Rough figures, taken from calculations and perturbed at random

{"formula": "orthorhombic yttrium fluoride", "case": "Ge interstitial migration, q=0", "xc": "approximate DFT-HSE06", "E_mig along [0 1 0] [eV]": 0.16}
{"formula": "zinc-blende cadmium telluride", "case": "P interstitial migration, q=+1", "xc": "approximate DFT-r2SCAN", "remark": "At the highest saddle the closed shell isn't the lowest electronic state", "migration barrier for 3D diffusion [eV]": 0.73}
{"formula": "3C-silicon carbide", "case": "diffusion of Si-site Ge via Si vacancies, q=-1, unpaired electrons: 3", "xc": "approximate DFT-r2SCAN", "remark": "If the spin changes on the way, to 1 unpaired electrons, the barrier in r2SCAN could be as low as 3.52 eV; If the spin changes on the way, to 1 unpaired electrons, the barrier in HSE06 could be as low as 3.47 eV", "migration barrier for 3D diffusion [eV]": 4}
{"formula": "polar orthorhombic hafnium oxide", "case": "diffusion of Hf-site Ta via Hf vacancies, q=-3", "xc": "approximate DFT-r2SCAN", "E_mig along [0 0 1] [eV]": 2.43}
{"formula": "zinc-blende ZnSe", "case": "diffusion of Zn-site Sn via Zn vacancies, q=0", "xc": "approximate DFT-HSE06", "migration barrier for 3D diffusion [eV]": 1.26}
{"formula": "diamond-cubic carbon", "case": "In interstitial migration, q=+1", "xc": "approximate DFT-r2SCAN", "remark": "In r2SCAN a form with the displaced host atom further from the guest, or the host further rearranged, lies up to 0.6 eV below the lowest compact form; At the highest saddle the closed shell isn't the lowest electronic state; If the spin changes on the way, to 2 unpaired electrons, the barrier in r2SCAN could be as low as 4.68 eV; If the spin changes on the way, to 2 unpaired electrons, the barrier in HSE06 could be as low as 4.81 eV", "migration barrier for 3D diffusion [eV]": 4.61}